Estimated by a model fitted to DFT

{"compound": "monoclinic HfO2", "space_group": "P21/c", "system": "Nb on Hf's site next to Zr on Hf's site", "method": "surrogate hybrid DFT (HSE06)", "remark": "shallow levels aren't counted", "trap depth Ec − Et (0/+1) [eV]": 1.94}